| Crystal | Space group | Case | Functional | Remark | Result |
|---|---|---|---|---|---|
| ordered Ba0.5Sr0.5GdScO4(0001) slab | R-3m, #166 | - | an ML model of the study of adsorption in HSE06+D4 (starting from r2SCAN's structures) | - | energy of adsorption of OH from the D4-corrected HSE06 hybrid functional 1.30 eV |
| Ge6TeSe4S | Cm | - | ML-r2SCAN+rVV10 | - | m_e* 0.28 m₀ |
| BiOBr monolayer on a graphite electrode | - | - | ML-r2SCAN+rVV10 | - | unrelaxed work of adhesion 0.26 J/m² |
| Sr3P4 | Fdd2, #43 | Se at the P position (Se_P), growth conditions giving the lowest defect formation energy | ML-r2SCAN+rVV10 with HSE06 band edges | further charges may be stable | defect formation energy E^f for a mid-gap Fermi level 1.15 eV |